Machine-learning estimates, not calculations

Task: estimate the ML-HSE result for a pair made of the cobalt interstitial and phosphorus incorporated on the hafnium sublattice in ordered Hf0.5Zr0.5O2 [Pc] (ordered alloy phase) (remark: shallow levels aren't counted).
Answer: transition level above valence band (-3/-4) 5.22 eV

Q: What does surrogate HSE give for a pair made of a vacancy on the phosphorus sublattice and arsenic incorporated on the phosphorus sublattice in InP (indium monophosphide) (remark: shallow levels aren't counted)?
A: The transition level above valence band (+1/-1) is 1.07 eV.

Q: What does estimated HSE give for a pair made of a vacancy on the oxygen sublattice and cadmium incorporated on the hafnium sublattice in o-hafnium dioxide [Pca21] (remark: shallow levels aren't counted)?
A: The transition level above valence band (-2/-4) is 5.68 eV.

Q: What does surrogate HSE give for a pair made of the nitrogen interstitial and copper incorporated on the gallium sublattice in GaAs (gallium monoarsenide) (remark: shallow levels aren't counted)?
A: The transition level above valence band (0/-1) is 0.23 eV.

Q: What does ML-predicted HSE give for a pair made of calcium incorporated on the strontium sublattice and beryllium incorporated on the titanium sublattice in tetragonal strontium titanium oxide (remark: shallow levels aren't counted)?
A: The transition level above valence band (+1/0) is 0.49 eV.

Q: What does ML-estimated HSE give for a pair made of the carbon interstitial and germanium incorporated on the indium sublattice in bixbyite indium sesquioxide (remark: shallow levels aren't counted)?
A: The transition level above valence band (+5/+3) is 1.2 eV.

Q: What does estimated HSE give for a pair made of chlorine incorporated on the tellurium sublattice and boron incorporated on the zinc sublattice in ZnTe (zinc telluride) (remark: shallow levels aren't counted)?
A: The transition level above valence band (+2/0) is 1.3 eV.

Task: estimate the surrogate HSE result for Ge on Zr's site next to interstitial K in monoclinic ZrO2 [P21/c] (remark: shallow levels aren't counted).
Answer: transition level above valence band (+1/-1) 3.55 eV